Neural-network predictions for real and hypothetical materials.

ML-DFT (r2SCAN) run on SrTaRu2 (space group P4/mmm) finished: small-sphere absorption in water over the 400–700 nm range = 12 μm²/μm³
ML-DFT (r2SCAN) run on Y2ReB6 (space group Pbam) finished: small-sphere absorption in water over the 400–700 nm range = 10 μm²/μm³
ML-DFT (r2SCAN) run on WNiCu2 (space group Pmm2) finished: small-sphere absorption in water over the 400–700 nm range = 13 μm²/μm³
ML-DFT (r2SCAN) run on La2Zn3Si5 (space group Ibam) finished: small-sphere absorption in water over the 400–700 nm range = 12 μm²/μm³
ML-DFT (r2SCAN) run on Nd2Ni12As7 (space group P-6) finished: small-sphere absorption in water over the 400–700 nm range = 18 μm²/μm³
ML-DFT (r2SCAN) run on Pt3Au (space group P63/mmc) finished: small-sphere absorption in water over the 400–700 nm range = 15 μm²/μm³
ML-r²SCAN+rVV10 run on Ti2Ni4P3 (space group Pmmm) finished: small-sphere absorption in water over the 400–700 nm range = 14 μm²/μm³
ML-DFT (r2SCAN) run on Rh5Al (space group Cmmm) finished: small-sphere absorption in water over the 400–700 nm range = 9 μm²/μm³
ML-DFT (r2SCAN) run on Cs2Pd4CuP3 (space group P-4m2) finished: small-sphere absorption in water over the 400–700 nm range = 24 μm²/μm³
ML-DFT (r2SCAN) run on Sr2ScGe2N2 (space group P21/m) finished: small-sphere absorption in water over the 400–700 nm range = 14 μm²/μm³
ML-DFT (r2SCAN) run on Ba3As2In9 (space group Immm) finished: small-sphere absorption in water over the 400–700 nm range = 14 μm²/μm³
ML-DFT (r2SCAN) run on Mg6Sc3Ta15MnNb2 (space group P-4m2) finished: small-sphere absorption in water over the 400–700 nm range = 15 μm²/μm³
ML-DFT (r2SCAN) run on Sc2FeC2 (space group Pnma) finished: small-sphere absorption in water over the 400–700 nm range = 16 μm²/μm³
ML-DFT (r2SCAN) run on BaCa3Cu (space group Pm-3m) finished: small-sphere absorption in water over the 400–700 nm range = 48 μm²/μm³
ML-DFT (r2SCAN) run on Zr2LaNb2 (space group P4/mbm) finished: small-sphere absorption in water over the 400–700 nm range = 12 μm²/μm³
ML-DFT (r2SCAN) run on In4Mg5 (space group C2/m) finished: small-sphere absorption in water over the 400–700 nm range = 5.9 μm²/μm³
ML-DFT (r2SCAN) run on La3ScPtAu3 (space group P3m1) finished: small-sphere absorption in water over the 400–700 nm range = 27 μm²/μm³
ML-DFT (r2SCAN) run on ordered Zr0.8Ti0.2Co (space group Amm2) finished: small-sphere absorption in water over the 400–700 nm range = 11 μm²/μm³
ML-r²SCAN+rVV10 run on Ca2In3Bi4 (space group Cmce) finished: small-sphere absorption in water over the 400–700 nm range = 11 μm²/μm³
ML-DFT (r2SCAN) run on LaLiGa4 (space group Immm) finished: small-sphere absorption in water over the 400–700 nm range = 11 μm²/μm³
ML-DFT (r2SCAN) run on Li4VGaMo15Pt (space group P1) finished: small-sphere absorption in water over the 400–700 nm range = 9 μm²/μm³
ML-DFT (r2SCAN) run on Ta2Al7FeCu4Si4Ag2 (space group I-4m2) finished: small-sphere absorption in water over the 400–700 nm range = 11 μm²/μm³
ML-DFT (r2SCAN) run on Hf2TaAlNb8 (space group P6/mmm) finished: small-sphere absorption in water over the 400–700 nm range = 12 μm²/μm³
ML-DFT (r2SCAN) run on YPd3Ru2 (space group P6/mmm) finished: small-sphere absorption in water over the 400–700 nm range = 13 μm²/μm³